{"compound": "Sc3O5", "space_group": "P1", "system": "O migration by the interstitial mechanism, charge: -2, path: the easiest", "method": "ML-HSE06 on a learned potential's paths", "migration barrier [eV]": 1.06}